Estimates, from a fitted model

For each compound: ML-estimated static relative permittivity; ML-estimated bulk modulus [GPa]; ML-estimated linear thermal expansion coefficient [10⁻⁶/K]; ML-estimated Debye temperature θ_D [kelvin]
In2NiO4 = 10.9 178 9.0 409
Ba1.75Sr0.25YbNbCe0.018O6.036 = 34.8 134 8.5 401
CaAgPO4 = 9.9 86 12.5 404
Cs3YB2O6 = 9.0 49.9 16.9 256
PrDyO3 = 23.8 150 9.3 397
YTeO3 = 13.0 89 11.8 334
CdCoS2O6 = 7.7 51 13.4 328
Br3I13Sn3 = 7.5 8.9 31.9 102
Tb2Ni6Mo2O15 = 12.8 150 9.6 440
Ba1.8Ca0.2HoNbCe0.018O6.036 = 40.3 144 7.9 438
Na3GdTaBrO5 = 12.5 65 17.6 321
Ag6GeBi12Se23 = 79 45.2 16.9 160
Na5WNO4 = 8.5 46.2 24.1 349
MoCl3.66F2.34 = 5.5 10.0 33.4 172
Be0.93Mg0.07O = 7.5 198 7.2 1104
CsH3N2O7 = 4.53 14.6 35.3 207
magnesium metastannate = 10.3 163 8.0 565
Sr5Ta1.08Nb2.92O15 = 39.1 127 10.8 422
NaAl(SeO4)2 = 7.3 40.9 18.1 390
Nd2TiZnO6 = 29.8 158 10.4 440
Y4Nb9GaO30 = 24.9 155 7.5 473
Cd2Al0.05Sn0.95O4 (Pbam) = 14.9 155 10.2 370
HfSrAs2F16 = 4.91 21.0 19.6 229
SmYO3 = 20.9 150 9.1 446
Nb2Sn2Te7 (Fd-3m) = 43.6 43.4 13.9 187
MnCu2B2O6 = 8.2 95 8.5 440
NaTi2Bi0.95La0.05O6 = 179 113 9.0 444
Mo(ClO4)2 = 6.8 15.5 41.7 235
Ti2N2O = 43.3 197 7.2 628
GdSnNbO6 = 20.9 159 6.2 449
K3Nb5O14 = 35.9 100 8.5 424
GdNbCdS5 = 24.0 68 12.0 269